Provenance: each value below was estimated by a machine-learned model emulating the named method, and none was calculated or measured. Some random noise has been added.

For the relaxed film-substrate work of separation of Ag(111) in contact with spinel-type MgAl2O4(001) across an interface containing Zr at an areal density of 2.3 nm^-2 (remark: not checked against measurements), surrogate r2SCAN yields 0.8 J/m².
Evaluating the energy of segregation (dopant at the optimal interface site minus dopant in the semiconductor) for the Co_i defect at the junction of Zn (hcp) and Si(111) (remark: an idealized interface) with surrogate r2SCAN gives about -1.2 eV.
What does surrogate r2SCAN give for the energy of segregation (dopant at the optimal interface site minus dopant in the semiconductor) of the S_i defect placed at the In (body-centred tetragonal)-on-Si(110) interface (remark: an idealized interface)? -3.74 eV.
Based on surrogate r2SCAN, the best-site segregation energy (interface minus semiconductor interior) for the WNi4/Si(001) heterointerface hosting one Cl atom in an interstitial position (remark: an idealized interface) is estimated at about -3.38 eV.
Surrogate r2SCAN puts the interfacial work of separation (both surfaces relaxed, impurity retained by the one that binds it more strongly) for Ir(111) bonded to In2O3(0001) (corundum structure) with 5.1e14 O atoms per square centimetre in between (remark: not checked against measurements) at 0.29 J/m2.
The predicted minimum segregation energy (interface minus semiconductor interior, at the most favourable site) for substitutional Al on the Si site at the buried interface of ZrAs-covered Si(111) (remark: an idealized interface), using surrogate r2SCAN, is -0.5 eV.
